# Output of a DFT surrogate

ML-r2SCAN+U predicts that Nb4AsO12 [P1] has a Ranganathan–Ostoja-Starzewski anisotropy index of 0.91.
ML-r2SCAN meta-GGA predicts that orthorhombic Hf₄Ta₄Mn₃Ru [Imma, no. 74] has a Ranganathan–Ostoja-Starzewski anisotropy index of 0.093.
ML-r2SCAN+rVV10 gives PtTiSe4 [C2/m] a Ranganathan–Ostoja-Starzewski anisotropy index of 4.4.
ML-r2SCAN meta-GGA gives tetragonal ZnNi₃ [P4/nmm, no. 129] a Ranganathan–Ostoja-Starzewski anisotropy index of 1.26.
ML-r2SCAN meta-GGA gives monoclinic NaP₅Se₂S₅ [C2, no. 5] a Ranganathan–Ostoja-Starzewski anisotropy index of 2.61.
ML-r2SCAN meta-GGA gives orthorhombic Ta₆Mo₅Mn [Immm, no. 71] a Ranganathan–Ostoja-Starzewski anisotropy index of 0.264.
ML-r2SCAN meta-GGA predicts that hexagonal LaPd₃In₂ [P6/mmm, no. 191] has a Ranganathan–Ostoja-Starzewski anisotropy index of 0.090.
ML-r2SCAN meta-GGA gives monoclinic Y₄Mn₃Sn₈Pt₁₇ [C2/m, no. 12] a Ranganathan–Ostoja-Starzewski anisotropy index of 0.43.
ML-r2SCAN+rVV10 predicts that Ba2Np2Tl4GaBiTe11 [P1] has a Ranganathan–Ostoja-Starzewski anisotropy index of 1.15.
ML-r2SCAN meta-GGA predicts that Sc6NiAg2 [P-62m] has a Ranganathan–Ostoja-Starzewski anisotropy index of 0.51.
ML-r2SCAN+rVV10 predicts that orthorhombic Tl₄GeS₄ [Cmc2₁, no. 36] has a Ranganathan–Ostoja-Starzewski anisotropy index of 0.89.
ML-r2SCAN meta-GGA gives tetragonal RuTi₈ [I4/mmm, no. 139] a Ranganathan–Ostoja-Starzewski anisotropy index of 1.60.
ML-r2SCAN meta-GGA predicts that trigonal AgCu₄S₄ [P3̄m1, no. 164] has a Ranganathan–Ostoja-Starzewski anisotropy index of 1.43.
ML-r2SCAN meta-GGA gives monoclinic Ca₂Br₃I [P2₁/m, no. 11] a Ranganathan–Ostoja-Starzewski anisotropy index of 1.42.
ML-r2SCAN meta-GGA gives trigonal BiInV₂O₈ [P3̄m1, no. 164] a Ranganathan–Ostoja-Starzewski anisotropy index of 1.10.
ML-r2SCAN+rVV10 gives rhombohedral Cu₃GeSe₆ [R3m, no. 160] a Ranganathan–Ostoja-Starzewski anisotropy index of 1.17.
ML-r2SCAN meta-GGA gives Ti6RhSb2 [P-62m] a Ranganathan–Ostoja-Starzewski anisotropy index of 0.255.
ML-r2SCAN meta-GGA predicts that tetragonal SrIrN [P4₂/mmc, no. 131] has a Ranganathan–Ostoja-Starzewski anisotropy index of 3.2.
ML-r2SCAN+U gives Rb2KMnO4 [P21/m] a Ranganathan–Ostoja-Starzewski anisotropy index of 1.00.
ML-r2SCAN meta-GGA gives tetragonal Sc₂Al₄Pt₂Sb [I4/mmm, no. 139] a Ranganathan–Ostoja-Starzewski anisotropy index of 0.30.
ML-r2SCAN+U predicts that triclinic C₃TiV₂(AsO₄)₆ [P1, no. 1] has a Ranganathan–Ostoja-Starzewski anisotropy index of 1.04.
ML-r2SCAN+rVV10 predicts that monoclinic YGa₄BiB₃Te₇ [Cm, no. 8] has a Ranganathan–Ostoja-Starzewski anisotropy index of 1.84.
ML-r2SCAN+rVV10 gives tetragonal Sr₂SeS [I4₁/amd, no. 141] a Ranganathan–Ostoja-Starzewski anisotropy index of 0.64.
ML-r2SCAN meta-GGA predicts that YSc3S6 [P21/m] has a Ranganathan–Ostoja-Starzewski anisotropy index of 0.247.
ML-r2SCAN meta-GGA predicts that orthorhombic Ba₃Y₂Mg₁₄P₃₆Rh₁₂ [Pmmm, no. 47] has a Ranganathan–Ostoja-Starzewski anisotropy index of 0.163.
ML-r2SCAN meta-GGA gives MgVPt6 [P4/mmm] a Ranganathan–Ostoja-Starzewski anisotropy index of 0.284.
ML-r2SCAN+U predicts that V4SiSbO10 [I212121] has a Ranganathan–Ostoja-Starzewski anisotropy index of 0.239.
ML-r2SCAN meta-GGA predicts that monoclinic Ca₃Ag₄Ga₂ [C2/m, no. 12] has a Ranganathan–Ostoja-Starzewski anisotropy index of 0.89.
ML-r2SCAN meta-GGA gives orthorhombic Y₄RuCa₃ [Pmmm, no. 47] a Ranganathan–Ostoja-Starzewski anisotropy index of 1.06.
ML-r2SCAN+U gives Mn2ZrSnO6 [C2] a Ranganathan–Ostoja-Starzewski anisotropy index of 0.179.
ML-r2SCAN meta-GGA predicts that orthorhombic BaCaCuO₃ [Imm2, no. 44] has a Ranganathan–Ostoja-Starzewski anisotropy index of 0.66.
ML-r2SCAN+U gives triclinic Ga₂FeTeO₆ [P1, no. 1] a Ranganathan–Ostoja-Starzewski anisotropy index of 0.73.